Rough figures, taken from calculations and perturbed at random

According to approximate HSE06 hybrid DFT, La on Hf's site next to S on O's site in monoclinic HfO2 [P21/c] (remark: a level of La_Hf–S_O may be missing) has an E_bind (energy released on pairing) for neutral defects of 1.69 eV.